{"formula": "Ba₃Gd₄O₉", "sg": "P1̄", "case": "(001) surface, from the bulk band edges", "xc": "ML-HSE", "E_vac − E_VBM [eV]": 4.12}
{"formula": "Cd₁₁Hg₃Mg₄Se₁₃Te₅", "sg": "R3m", "xc": "ML-r2SCAN+rVV10", "me* [m₀]": 0.111}